Estimates, from a fitted model

Columns: ML-estimated heat conductivity [W/mK]; ML-estimated Debye temperature θ_D [K]; ML-estimated enthalpy of formation [eV atom⁻¹]
YZnP2: 3.23 361 -1.04
NdOI: 2.86 203 -2.98
CuCo₀.₃₁Sn₁.₆₉S₄: 1.15 283 -0.51
LaO₂: 6.0 412 -3.27
Na2Gd2Hf4Nb2O17: 1.15 443 -3.40
Ag₂BiW₂BrO₈: 0.68 222 -1.56
Al₅Fe₃S₁₂: 2.54 379 -1.07
Hf3Co3Sb4: 4.66 334 -0.62
Zn₃S₅: 2.79 348 -0.68
HgSb3: 8.5 144 0.01
Zn₀.₈₄Be₀.₀₄Mg₀.₁₁₀₄Cd₀.₀₀₉₆Se: 3.61 272 -0.92
Cd₂Ge: 12.1 231 0.01
CsHo(WO₄)₂: 2.27 291 -2.71
Li₂GeS₃: 4.23 335 -1.04
Ti₀.₉₈Nb₀.₀₂B₂: 107 1198 -1.10
FeBCl₂O: 2.92 263 -1.52